Q: What does ML-DFT-r2SCAN give for BaSrZrPoO6 in P-1?
A: The mean linear thermal expansion at 300 K is 9 ppm/K.

Task: estimate the ML-r2SCAN, quasi-harmonic to first order result for Ba3O8V2 in C2, #5.
Answer: mean linear thermal expansion at 300 K by r2SCAN 15 10⁻⁶/K

Task: estimate the ML-DFT-r2SCAN result for GeSi2 in R-3m.
Answer: mean linear thermal expansion at 300 K 4 ppm/K

Task: estimate the ML-DFT-r2SCAN result for AuTi3 in P63/mmc, #194.
Answer: mean linear thermal expansion at 300 K 9 ppm/K